Calculated results with some random noise added

1. zinc-blende InP in F-43m, P on In's site next to Se on P's site: approximate HSE06 Ec − ε(+1/+2) 1.83 eV